Neural-network predictions (not simulated directly)

Formula & Functional & Remark & Static dielectric constant \\
\hline
amorphous GeSbS (atomic ratio Ge:Sb:S = 16:22:62) & ML-r²SCAN & a learned potential made the glass & 11.5 \\